{"formula": "Fe3Ho2Ge3Te4", "sg": "P4/nmm, No. 129", "xc": "ML-r2SCAN meta-GGA", "heat of formation [eV atom⁻¹]": -0.53}
{"formula": "Hf2Si on a N-terminated diamond (111) substrate", "xc": "ML-r2SCAN with HSE06 band edges", "remark": "this method failed a lab check", "n-type Schottky barrier [eV]": 1.91}
{"formula": "HgCu2GeS4", "sg": "I-42m, No. 121", "case": "neutral mercury monovacancy (V_Hg), mercury chemical potential at its upper limit", "xc": "ML-r2SCAN meta-GGA", "formation enthalpy [eV]": 0.85}
{"formula": "InRh(PO4)2", "sg": "P3m1", "case": "at 300 K", "xc": "ML-r2SCAN+U", "lattice thermal conductivity κ_pure of isotopically pure material [W/mK]": 6.5}
{"formula": "SiC (110) [F-43m]/NiSi (111)", "xc": "ML-r2SCAN+rVV10", "remark": "this method failed a lab check", "W_sep [J/m^2]": 3.32}
{"formula": "HfIr3 on a Si (111) substrate", "xc": "ML-r2SCAN meta-GGA", "interfacial energy γ [J/m^2]": -0.13}
{"formula": "TiZr2InN5", "sg": "Cmc2_1, No. 36", "xc": "ML-r2SCAN meta-GGA", "estimated VBM–CBM gap [eV]": 0.89}
{"formula": "RuAl (110)/Nb-terminated NbB2 (0001)", "xc": "ML-r2SCAN+rVV10", "remark": "this method failed a lab check", "W_sep [J/m^2]": 5.24}
{"formula": "Sc4Sn2CCo", "sg": "P-3m1", "xc": "ML-r2SCAN meta-GGA", "rigidity modulus [GPa]": 55}
{"formula": "Cu4AgAu3", "sg": "P63/mmc", "xc": "ML-r2SCAN meta-GGA", "estimated VBM–CBM gap [eV]": 0.00}
{"formula": "β-Al0.75In0.25GaO3/β-Al1.5Ga0.5O3 on β-Ga2O3(010)", "xc": "an ML model of a dielectric-dependent hybrid + SOC", "remark": "this method failed a lab check", "conduction band offset (β-Al1.5Ga0.5O3 relative to β-Al0.75In0.25GaO3) [eV]": 0.95}
{"formula": "amorphous Ta47Se46Mg7 oxide", "xc": "ML-r2SCAN meta-GGA", "remark": "a learned potential made the glass", "estimated energy gap including band tails [eV]": 3.27}